{"compound": "promethium(III) chloride", "space_group": "P63/mmc, no. 194", "method": "ML-HSE06", "remark": "4f levels left out", "predicted energy band gap [eV]": 4.4}